Wherever a method is named below, the value is a machine-learned estimate of what it would give, not a calculation or measurement. Some random noise has been added.

We report the surrogate HSE06 binding energy (cost of moving the two defects far apart, all species neutral) for Au substituting for Ge adjacent to substitutional C on the Si site in SiGe as 0.2 eV.
The surrogate HSE06 prediction for the complex binding energy (sum of the two neutral formation energies minus that of the neutral pair) of Mn at an interstitial site as a nearest neighbour of interstitial H in SiGe, ordered as zinc blende (the real alloy is random) is 1.8 eV.
Here the relaxed film-substrate work of separation for the Cu(001)-on-NiSi(011) (MnP structure) interface carrying F at 5.3 atoms per nm² (remark: not checked against measurements) is given by surrogate r2SCAN as 0.5 J/m2.
The surrogate r2SCAN prediction for the segregation energy (best interface site versus semiconductor bulk, negative values favour pile-up) of As at a site normally held by Si where TiCu2Al meets Si(110) (remark: an idealized interface) is -0.7 eV.
The surrogate HSE06 neutral complex binding energy for Sc2O3 (Ia-3) with C at an interstitial site sitting right next to a single F interstitial is 2.6 eV.
If you need the minimum segregation energy (interface minus semiconductor interior, at the most favourable site) for As on a host lattice site at the Ge(001) face beneath a layer of HfGa2 (remark: an idealized interface), surrogate r2SCAN gives about -1.57 eV.
For one Ni atom in place of a host Si atom and the Cu interstitial on neighbouring sites in silicon, the surrogate HSE06 neutral-pair binding energy (positive when the pair is more stable than its separate neutral parts) is about 1.5 eV.
For the nearest-neighbour configuration of C occupying one Se site and Si on the Se sublattice in monolayer MoSe2, we find the surrogate HSE06 complex binding energy (sum of the two neutral formation energies minus that of the neutral pair) to be 0.9 eV.
For Au(111) on ZrO2(001) (baddeleyite structure) with an amount of Cl equivalent to 0.45 ML trapped beneath the film (remark: this method failed a lab check: a work of adhesion's change between two substrates), the relaxed work of separation expected from surrogate r2SCAN+rVV10 is 0.5 J/m².
The surrogate r2SCAN+rVV10 interfacial work of separation (both surfaces relaxed, impurity retained by the one that binds it more strongly) for an interface holding N at a coverage of 1/2 ML between CuZn(110) and ζ-Fe2N-type Mo2C(111) (remark: this method has passed no lab check, and failed one on pairs that react) is 1.92 J/m².
